Estimates, from a fitted model

Columns: ML-estimated thermal conductivity [W/(m K)]; ML-estimated Debye temperature [kelvins]; ML-estimated volume per atom [Å³]; ML-estimated formation enthalpy [eV/atom]
intermetallic Zr<sub>4</sub>Pb, 11.5 231 23 -0.33
NiHf2O5, 4.01 435 11.4 -3.13
CrH<sub>2</sub>O<sub>2</sub>, 4.05 508 8.2 -1.43
terbium niobium oxide Tb<sub>3</sub>NbO<sub>7</sub> (Fm-3m), 0.97 436 13.4 -3.63
beryllium aluminum chromium oxide BeAl<sub>1.97</sub>Cr<sub>0.03</sub>O<sub>4</sub>, 26.8 1039 8.2 -3.41
strontium calcium zirconium sulfide SrCaZrS<sub>4</sub>, 1.64 306 25 -2.17
potassium niobium selenide K<sub>3</sub>NbSe<sub>4</sub>, 0.93 156 33 -1.25
Sb2Te5, 1.10 152 33 -0.06
intermetallic In<sub>3</sub>Sn<sub>2</sub> (Fm-3m), 34.3 127 27 -0.03
Li<sub>0.9</sub>GaTe<sub>2</sub>Ag<sub>0.1</sub>, 2.16 187 28 -0.67
silver cesium iodide AgCsI<sub>2</sub>, 0.262 98.9 41 -1.07
Sc0.99Yb0.01BO3, 21.8 716 10.0 -3.36
SrHf2Te5 (P21/c), 0.87 179 31 -1.20
neodymium aluminum tungsten oxide Nd<sub>3</sub>Al<sub>5</sub>WO<sub>15</sub>, 2.67 529 11.5 -3.37
cesium vanadium selenide CsV<sub>5</sub>Se<sub>8</sub>, 1.35 226 22 -0.98
Li0.77Ag0.23InS2, 2.16 268 21 -0.95